Surrogate-model predictions:

Within ML-r²SCAN+U, Mn2Ti3SnO12 (space group Cmmm) is found to have a ΔHf of -2.58 eV atom⁻¹.
K3Na2Al10Sb5O30 (space group C2/m) was studied in ML-r²SCAN, where its ΔHf equals -2.56 eV atom⁻¹.